Formula  Symmetry  Functional  Predicted energy gap [eV]
ThP<sub>2</sub>O<sub>7</sub>  P-1, triclinic  ML-HSE06 hybrid DFT  7.4
ScIn<sub>2</sub>N<sub>3</sub>  P-6, hexagonal  ML-DD-r2SCANH with spin-orbit coupling  1.7
PuSi<sub>7</sub>N<sub>7</sub>Cl<sub>53</sub>F  P1, triclinic  ML-HSE06+D3  2.4
PH<sub>4</sub>Br  P4/nmm, tetragonal  ML-HSE06 hybrid DFT  5.3
GaMnTa  F-43m, cubic  ML-HSE06 hybrid DFT  0.0
ThPd<sub>2</sub>La<sub>4</sub>S<sub>8</sub>  I-4, tetragonal  ML-G0W0 with spin-orbit coupling  2.1
SrB<sub>4</sub>Ti<sub>4</sub>S<sub>15</sub>  Pnc2, orthorhombic  ML-HSE06 hybrid DFT  1.4
Np<sub>2</sub>MgSr<sub>3</sub>N<sub>6</sub>  C2/m, monoclinic  ML-HSE06 hybrid DFT  1.6
SbS<sub>2</sub>  C2, monoclinic  ML-GW (G₀W₀@r2SCAN)  2.1
AgC2S2O6F6  P-1  ML-HSE06 hybrid DFT  2.1
Na3Co2PaO6  Pnnm  ML-HSE06 hybrid DFT  3.8
Ga<sub>7</sub>BiLi<sub>16</sub>B<sub>8</sub>O<sub>32</sub>  I-4, tetragonal  ML-HSE06 hybrid DFT  4.3
InMgSb  Pmn2<sub>1</sub>, orthorhombic  ML-QSGW  0.3
Bi3AlSe4  I-42m  ML-HSE06 hybrid DFT  0.0
Cu<sub>3</sub>TeS<sub>3</sub>F  R3m, rhombohedral  ML-DD-r2SCANH with spin-orbit coupling  1.4
AlCa<sub>4</sub>Ge<sub>3</sub>O<sub>12</sub>  P2/m, monoclinic  ML-HSE06 hybrid DFT  0.1